Neural-network predictions for possibly hypothetical materials (not simulated directly):

Task: estimate the ML-r2SCAN result for Mg5VFe2GeB2 [Imm2, No. 44].
Answer: magnetic moment per atom 0.000 μ_B/atom

Q: What does ML-r2SCAN give for Ca2Th4P5 [R-3m, No. 166]?
A: The magnetic moment per atom is 0.000 μ_B/atom.

Task: estimate the ML-r2SCAN+rVV10 result for KNaBaS2 [P-3m1].
Answer: magnetic moment per atom 0.000 μ_B/atom

Q: What does ML-r2SCAN give for SrSnAs2RhO11 [Cc]?
A: The magnetic moment per atom is 0.025 μ_B/atom.

Task: estimate the ML-r2SCAN result for Zr2Sc2N3 [Pmma, No. 51].
Answer: magnetic moment per atom 0.000 μ_B/atom

Q: What does ML-r2SCAN give for CeBiTa6O18 [P1, No. 1]?
A: The magnetic moment per atom is 0.058 μ_B/atom.

Task: estimate the ML-r2SCAN result for CuAlGeSiP4 [P1, No. 1].
Answer: magnetic moment per atom 0.000 μ_B/atom

Q: What does ML-r2SCAN give for Ta6Fe5Al7 [P63/mcm]?
A: The magnetic moment per atom is 0.001 μ_B/atom.